Neural-network predictions (not simulated directly)

Q: What does ML-r²SCAN+rVV10 with HSE06 band edges give for cubic HfIr3(111) on tetragonal AgInTe2(110) (remark: this method failed a lab check)?
A: The p-SBH is 0.84 eV.

Task: estimate the ML-r²SCAN+rVV10 with HSE06 band edges result for Fm-3m Au(100) on Pna21 ZnGeN2(010) (remark: this method failed a lab check).
Answer: p-SBH 1.82 eV

Task: estimate the ML-r²SCAN+rVV10 with HSE06 band edges result for P-3m1 Sc2C(01-11) on F-43m SiGe(110) (remark: this method failed a lab check).
Answer: p-SBH 0.38 eV

Task: estimate the ML-r²SCAN+rVV10 with HSE06 band edges result for tetragonal Zr3Te(100) on cubic Gd2Sn2O7(110) (remark: this method failed a lab check; 4f levels left out).
Answer: p-SBH 3.87 eV

Task: estimate the ML-r²SCAN+rVV10 with HSE06 band edges result for hexagonal Pt2Ge(10-10) on trigonal BaZnO2(10-10) (remark: this method failed a lab check).
Answer: p-SBH 2.13 eV

Q: What does ML-r²SCAN+rVV10 with HSE06 band edges give for cubic Cu(111) on rhombohedral Bi2Te2Se(0001), lattice match 2 (remark: this method failed a lab check)?
A: The p-SBH is 1.02 eV.

Task: estimate the ML-r²SCAN+rVV10 with HSE06 band edges result for Fm-3m LaTe(100) on P-3m1 SnS2(0001) (remark: this method failed a lab check).
Answer: p-SBH 1.93 eV

Q: What does ML-r²SCAN+rVV10 with HSE06 band edges give for hexagonal Sr(10-10) on trigonal La2O3(0001) (remark: this method failed a lab check)?
A: The p-SBH is 4.33 eV.

Task: estimate the ML-r²SCAN+rVV10 with HSE06 band edges result for P63/mmc Dy(10-10) on Pnma BaH2(011) (remark: this method failed a lab check; 4f levels left out).
Answer: p-SBH 3.11 eV

Q: What does ML-r²SCAN+rVV10 with HSE06 band edges give for cubic MgPd(111) on orthorhombic Y3GaO6(110) (remark: this method failed a lab check)?
A: The p-SBH is 3.75 eV.

Task: estimate the ML-r²SCAN+rVV10 with HSE06 band edges result for cubic Ag(100) on hexagonal GaN(0001)B, lattice match 4 (remark: this method failed a lab check).
Answer: p-SBH 1.92 eV

Task: estimate the ML-r²SCAN+rVV10 with HSE06 band edges result for orthorhombic MoP2(111) on orthorhombic Ag2O3(010) (remark: this method failed a lab check).
Answer: p-SBH 1.57 eV